These calculated values have been blurred a little, so none is exact.

The approximate r2SCAN value of the binding energy of the complex (Mg_C^-2 + S_C^0 ⇌ (Mg_C-S_C)^-2, energy cost of separating the pair) for a sulfur–magnesium defect pair (S_C–Mg_C) in cubic diamond (carbon) is about 1.9 eV.
Density functional theory with approximate PBE0 puts the binding energy of the complex (As_Si^-1 + Mg_Si^-2 ⇌ (As_Si-Mg_Si)^-3, energy cost of separating the pair) for a magnesium–arsenic defect pair (Mg_Si–As_Si) in alpha-quartz silicon(IV) oxide (remark: As_Si–Mg_Si(-3) has rearranged away from the named sites; the host may rearrange around As_Si–Mg_Si(-3); As_Si–Mg_Si(-3) may not be converged) at about -1.28 eV.
With exchange and correlation described by approximate HSE06, the binding energy of the complex (Y_Hf^-1 + Li_i^+1 ⇌ (Y_Hf-Li_i)^0, energy cost of separating the pair) for a lithium–yttrium defect pair (Li_i–Y_Hf) in monoclinic hafnium(IV) oxide (P2_1/c, monoclinic) is 0.37 eV.
For a copper–barium defect pair (Cu_i–Ba_Hf) in monoclinic hafnium(IV) oxide (remark: Ba_Hf–Cu_i(+3) may not be converged; the host may rearrange around Ba_Hf–Cu_i(+3); the host may rearrange around Ba_Hf(+1); a lower state of Ba_Hf(+1) may be missing), the approximate HSE06 binding energy of the complex (Ba_Hf^+1 + Cu_i^+2 ⇌ (Ba_Hf-Cu_i)^+3, energy cost of separating the pair) is about -0.2 eV.
System: a tin–barium defect pair (Sn_Hf–Ba_Hf) in monoclinic hafnium(IV) oxide (P2_1/c, monoclinic); functional: approximate HSE06; binding energy of the complex (Ba_Hf^-2 + Sn_Hf^0 ⇌ (Ba_Hf-Sn_Hf)^-2, energy cost of separating the pair): about 0.61 eV.
The approximate HSE06 result for the binding energy of the complex (Be_C^-2 + C_i^0 ⇌ (Be_C-C_i)^-2, energy cost of separating the pair) of a carbon–beryllium defect pair (C_i–Be_C) in diamond (carbon) is 0.57 eV.
Question: For Hf on In's site next to Hf on In's site in bixbyite In2O3 (Ia-3), what is the binding energy of the complex (Hf_In^+1 + Hf_In^+1 ⇌ (Hf_In-Hf_In)^+2, energy cost of separating the pair) in approximate r2SCAN? Answer: about -0.2 eV.
The binding energy of the complex (Fermi energy at mid-gap, energy cost of separating the pair) obtained with approximate HSE06 for Si on As's site next to Sn on Ga's site in zinc-blende GaAs (F-43m) is 0.20 eV.
The predicted binding energy of the complex (F_O^+1 + W_Hf^0 ⇌ (F_O-W_Hf)^+1, energy cost of separating the pair) for a tungsten–fluorine defect pair (W_Hf–F_O) in ordered Hf0.5Zr0.5O2 (Pc, monoclinic, modeled as an ordered alloy), using approximate PBE0, is 0.2 eV.
Going by approximate HSE06, the binding energy of the complex (Fermi energy at mid-gap, energy cost of separating the pair) for As on Si's site next to vanadium (V, which isn't a vacancy) on Si's site in 4H-SiC (P63mc) should be 0.1 eV.
Question: For a phosphorus–fluorine defect pair (P_N–F_N) in wurtzite gallium mononitride, what is the binding energy of the complex (F_N^0 + P_N^0 ⇌ (F_N-P_N)^0, energy cost of separating the pair) in approximate HSE06? Answer: 0.8 eV.
Method: approximate HSE06; property: binding energy of the complex (Fermi energy at the conduction band edge, energy cost of separating the pair); structure: a scandium–fluorine defect pair (Sc_Hf–F_O) in monoclinic hafnium(IV) oxide; value: about 0.59 eV.
This section concerns a vacancy–lanthanum defect pair (V_Ca–La_Ca) in α-calcium difluoride (remark: the host may rearrange around La_Ca–v_Ca(+1); the host may rearrange around v_Ca(0)), whose binding energy of the complex (La_Ca^+1 + V_Ca^0 ⇌ (La_Ca-V_Ca)^+1, energy cost of separating the pair) in approximate r2SCAN is 0.33 eV.
Evaluating the binding energy of the complex (N_O^0 + N_O^+3 ⇌ (N_O-N_O)^+3, energy cost of separating the pair) for a nitrogen–nitrogen defect pair (N_O–N_O) in indium gallium zinc oxide (P2/m, monoclinic, modeled as an ordered alloy) (remark: N_O–N_O(+3) may not be converged; the host may rearrange around N_O(+3); N_O(+3) may not be converged) with approximate HSE06 gives 3.58 eV.
